Machine-learning estimates, not calculations

ML-predicted r2SCAN run on SnO2 [P42/mnm], vacancy-mediated Sb_Sn (V_Sn partner), q = -3, rutile finished: migration barrier = 3.01 eV
ML-predicted HSE06 run on zincite (ZnO), Ca_Zn-Cu_Zn complex finished: binding energy, neutral complex from neutral partners = 0.08 eV
ML-predicted HSE06 run on zinc-blende ZnS, complex of substitutional germanium on the zinc sublattice and an yttrium atom occupying a zinc site finished: binding energy of the +3 complex = -0.65 eV
ML-predicted HSE06 run on quartz-type GeO2, vacancy of Ge next to a vacancy of Ge finished: binding energy of the pair in charge state -1 = 2.45 eV
estimated HSE06 run on monoclinic Ga2O3, substitutional Ag on the Ga sublattice next to substitutional Li on the Ga sublattice (remark: shallow levels aren't counted) finished: 0/-1 level, VBM-referenced = 1.7 eV
ML-HSE06 run on zinc-blende CdTe [F-43m], one Cl atom in place of a host Te atom as a nearest neighbour of the Cu_i defect (remark: shallow levels aren't counted) finished: +2/0 charge-state transition energy above the VBM = 1.35 eV
ML-HSE06 run on C [Fd-3m], Bi_C-Fe_i pair (remark: shallow levels aren't counted) finished: +2/+1 charge-state transition energy above the VBM = 1.59 eV
estimated HSE06 run on rutile TiO2 [P42/mnm], La_Ti-Zn_Ti complex finished: pair binding energy (La_Ti(-1) + Zn_Ti(-2) → La_Ti–Zn_Ti(-3)) = 0.02 eV
ML-estimated HSE06 run on 4H-SiC, Au_C-Sc_Si complex finished: binding energy (positive if they attract) (Au_C(-1) + Sc_Si(-1) → Au_C–Sc_Si(-2)) = 0.4 eV
ML-predicted HSE06 run on monoclinic ZrO2 [P21/c], complex of an extra Be atom between lattice sites and substitutional S on the O site at nearest-neighbour separation (remark: shallow levels aren't counted) finished: ε(+8/+6) referenced to the valence band edge = 0.71 eV
ML-HSE06 run on C-type Y2O3, P occupying one Y site next to the F-on-O substitution finished: binding energy (positive if they attract) (F_O(+1) + P_Y(+2) → F_O–P_Y(+3)) = 0.15 eV
ML-r2SCAN run on TaC [Fm-3m], vacancy-assisted Zr on Ta sites (with V_Ta), rock-salt finished: diffusion barrier = 5.11 eV